A fitted model's guesses for materials that may not exist (not calculations).

When the H-terminated diamond(001)/CaPb₃ interface is calculated with ML-r2SCAN, the interface energy is 0.54 J/m2.
When the (100) surface of Li2B3O4N (Cmc21) is calculated with ML-r2SCAN, the ionization potential (IP) is 5.82 eV.
We ran ML-r2SCAN+rVV10 on amorphous W oxide (remark: a learned potential made the glass) and found that its Young modulus is 39.6 GPa.
When VCs₃Te₅ (#62) is calculated with ML-r2SCAN+rVV10, the compression modulus is 14.1 GPa.
We ran ML-r2SCAN on Ru₂YbSiAs (#107) and found that its ω_p is 3.40 eV.
When MnAs₂Se₄ (#12) (calculated at 300 K) is calculated with ML-r2SCAN+rVV10, the κ_lat without phonon-isotope scattering is 1.49 W/mK.
We ran ML-r2SCAN on the (001) surface of AuPd₂Er₅ (#63) and found that its surface energy σ is 1.13 J/m2.
We ran ML-r2SCAN on a learned potential's paths on vacancy-mediated manganese self-diffusion in InMnYS₃ (#63) (ion charge: 2, path: the easiest) and found that its migration energy ΔE_m is 1.00 eV.
We ran ML-r2SCAN+rVV10 with HSE06 band edges on calcium titanate (100) covered by iridium(111) and found that its n-type SBH is 0.51 eV.
When diffusion of interstitial boron in MoB₂ (molybdenum diboride) (#191) (path: the easiest) is calculated with ML-r2SCAN on a learned potential's paths, the migration energy ΔE_m is 0.94 eV.
We ran ML-r2SCAN on the silicon(001)/Re₂P interface and found that its interface energy is 1.36 J/m2.
We ran ML-r2SCAN on the (110) surface of InNi₂Te (#14) and found that its E_vac − E_F is 4.41 eV.
When the zirconia–largely disordered NiCu interface is calculated with ML-r2SCAN (remark: a learned potential made the glass; this method failed a lab check), the metal gate effective work function is 4.33 eV.
We ran ML-r2SCAN+rVV10 on the (0001) surface of IrLa₂I₂ (#166) and found that its E_vac − E_F is 4.88 eV.
We ran an ML model of a learned potential on a-Si₁₆Te₇₄S₁₀ and found that its density ρ is 4.77 g/cm³.
When amorphous Ta0.6Zr0.4O2.3 on monolayer MoSe2 is calculated with ML-r2SCAN with hybrid band edges (remark: a learned potential made the glass; this method failed a lab check), the conduction band offset of Ta₀.₆Zr₀.₄O₂.₃ with respect to MoSe₂ is 0.91 eV.
We ran ML-r2SCAN, from the Fermi surface on Ni₉ScHf₃Y₃ (#221) and found that its mean plasma energy ħω_p is 4.87 eV.
When BL Cu₂Br(OH)₃ is calculated with ML-r2SCAN+rVV10 (remark: this method failed a lab check), the separation work is 0.668 J/m2.
When selenium-site nitrogen in AlZnAsSe (#160) is calculated with an ML model of the study of a defect (r2SCAN, against HSE06's band edges, with one trapped carrier's self-interaction removed) (remark: further charges may be stable), the defect formation enthalpy at mid-gap E_F under the growth conditions most favourable to the defect is 2.23 eV.
When GaYIrCa (#12) is calculated with ML-r2SCAN, the predicted E_gap is 0.00 eV.
When Bi₇Ni₈TcTaO₃₄ (#1) is calculated with ML-HSE06, the predicted E_gap is 0.85 eV.
When Ga₃ZnAgIr₃ (#99) is calculated with ML-r2SCAN, the formation energy per atom is -0.31 eV/atom.
We ran ML-r2SCAN+rVV10 with HSE06 band edges on a TiAlN₂(001) (P4/mmm) [rock salt (100)]/zirconium diselenide (0001) (P3̄m1) Schottky contact, lattice match 2 (remark: this method failed a lab check) and found that its n-type SBH is 0.19 eV.
We ran ML-PBEsol + SOC on Au₃RhIn₁₈Ca₂ (#21) and found that its electron-phonon resistivity at 300 K is 34.3 micro-ohm cm.